| formula | symmetry | functional | estimated band gap [eV] |
|---|---|---|---|
| NaZr3Te6 | P-3m1 | ML-optB86b-vdW | 0.0 |
| Tc<sub>2</sub>Ti<sub>4</sub>P<sub>3</sub> | R-3m, No. 166 | ML-DFT-r2SCAN | 0.0 |